Learned estimates of DFT results for possibly hypothetical materials (not simulated directly).

* tetragonal In2Al (space group #123): ML-DFT-r2SCAN predicted VBM–CBM gap 0.00 eV
* tetragonal ScIr2Zn4 (space group #136): ML-DFT-r2SCAN modulus of rigidity (G) 32.8 GPa
* triclinic TiMn7Se16 (space group #1): ML-r2SCAN+rVV10 formation energy per atom -0.69 eV atom⁻¹
* Zr5YbSb2 (space group Pnma): ML-r2SCAN+rVV10 modulus of rigidity (G) 50 GPa
* a-Dy0.5Si0.5N1.17/single-layer WSe2 insulator-semiconductor interface: ML-r2SCAN with hybrid band edges (remark: a learned potential made the glass; this method failed a lab check; 4f levels left out) conduction band discontinuity (barrier for electrons) 1.40 eV
* monoclinic BeI2Cl (space group #5): ML-r2SCANh electronic contribution to the dielectric constant 3.27
* tetragonal Bi2OS2(001) slab (space group #129), from the bulk band edges: ML-DFT-HSE06 IP 5.55 eV
* two-layer PbSb2Te2S2 slab: ML-r2SCAN+rVV10 (remark: this method failed a lab check) interfacial work of separation 0.306 J/m2
* Sr15Sc(BO3)(SeO3)15 (space group P1), (100) surface: ML-DFT-r2SCAN surface energy 0.40 J/m2
* Pb0.5Ba0.5HfO3–Na0.5K0.5TaO3 heterointerface, pseudomorphic on BaSn0.25Ti0.75O3(001): an ML model of a dielectric-dependent hybrid with spin–orbit coupling (remark: this method failed a lab check) Ev(first layer) - Ev(second layer) 0.61 eV
* trigonal CuZnSb2(10-11) slab (space group #164): ML-r2SCAN+rVV10 E_vac − EF 4.59 eV
* cubic CaMnF6 (space group #225): ML-r2SCAN+U incompressibility 71 GPa
* rhombohedral Ta7Nb21NiRh3 (space group #166): ML-DFT-r2SCAN incompressibility 198 GPa
* amorphous Zn71Ga20Ge6Si3 oxide: ML-r2SCAN+rVV10 (remark: a learned potential made the glass) density 5.25 g/cm³
* orthorhombic InGa2AlO6 (space group #60): ML-DFT-r2SCAN electronic contribution to the dielectric constant 3.70
* Bi(0001) on MoSi-ended Mo3Si(001) (A15 structure): ML-r2SCAN+rVV10 (remark: this method failed a lab check) ideal work of separation (W_sep) 1.58 J/m2
* monoclinic Rb2LiBO3 (space group #5): ML-DFT-r2SCAN εs 7.7
* Ba2Zn3Se5 (space group I-4m2), (001) surface: ML-r2SCAN+rVV10 surface energy 0.63 J/m2
* FeBeAlPN4 (space group P21/c), (11-1) surface: ML-DFT-r2SCAN IP 3.85 eV
* 4H SiC(11-20) with a cubic ZrW2(110) overlayer: ML-r2SCAN+rVV10 with HSE06 band edges (remark: this method failed a lab check) Schottky barrier to the conduction band 1.44 eV
* rhombohedral FeB(10-14) slab (space group #166): ML-r2SCAN+rVV10 surface energy 2.57 J/m2
* orthorhombic V14PuMo (space group #65): ML-DFT-r2SCAN formation energy per atom 0.02 eV atom⁻¹
* YInH2F4 (space group Pm), (120) surface: ML-r2SCAN+rVV10 IP 6.20 eV
* monoclinic NbSeO2F2 (space group #9): ML-r2SCAN+U hole effective mass mp* 4.8 m_e